Surrogate-model predictions

Task: estimate the estimated HSE06 result for an empty Si lattice site next to the V_N defect in β-Si3N4 (remark: shallow levels aren't counted).
Answer: -2/-3 charge-state transition energy above the VBM 2.74 eV

Task: estimate the estimated HSE06 result for C at a Hf site next to a Co atom at an interstitial site in o-HfO2 [Pca21] (remark: shallow levels aren't counted).
Answer: ε(+3/+2) − E_V 1.89 eV

Q: What does estimated HSE06 give for the Sr_Ga-Ti_Ga pair in cubic GaAs (remark: shallow levels aren't counted)?
A: The position of the 0/-1 level above the VBM is 1.04 eV.

Q: What does surrogate HSE06 give for La on the Al sublattice and Na at a site normally held by Al side by side in α-Al2O3 (remark: shallow levels aren't counted)?
A: The position of the 0/-1 level above the VBM is 1.52 eV.